# Predictions of a model fitted to DFT (not simulated directly)

compound  method  remark  n-SBH [eV]
hexagonal NiAs(10-11)/orthorhombic BaI2(100) contact  ML-r2SCAN+rVV10 with HSE06 band edges  this method failed a lab check  1.74